{"formula": "W2Si4O7(PO4)4", "sg": "P-1, triclinic", "case": "T = 300 K", "xc": "ML-r²SCAN+U", "isotopically pure lattice thermal conductivity [W/(m K)]": 1.83}